Estimates from a network trained on simulations for known or invented materials

With ML-r²SCAN+D4, we obtain for a (010) slab of Cu3Ag4Bi4P12Rh (space group P-1, no. 2) an ionisation energy of 4.63 eV.